Estimates, from a fitted model

Columns: ML-estimated enthalpy of formation [eV/atom]; ML-estimated average atomic volume [Å³/atom]
Na2UO3 is -2.82, 13.79
plutonium diselenide (PuSe₂) is -1.62, 23.3
Eu1 Pu1 Te3 is -1.51, 32.6
U₀.₉₃Np₀.₀₇O₂ is -3.76, 13.59
Pt3 U5 is -0.58, 22.1
Pd2 Th1 (P6/mmm, no. 191) is -0.93, 20.4
Th₀.₅₁₅Pt₀.₅Te₂ is -0.83, 29.2
ThSi2O6 is -3.50, 13.16
O15 Sn2 Sr5 U2 is -3.08, 14.37
I4 Ni2 O14 Th1 is -1.05, 14.50
PuAg5 is -0.10, 19.71
Lu₂.₉₄Th₀.₀₆Fe₅O₁₂ (Ia-3d, no. 230) is -2.56, 11.68
thorium(II) oxide (ThO) is -3.09, 16.29
U5Sb3 is -0.52, 26.8
PaF5 is -3.88, 15.37
Np2 S5 is -1.55, 20.9
Co2 O8 Th3 is -3.14, 12.96
Ac2PH2Br (P-3m1) is -1.42, 22.6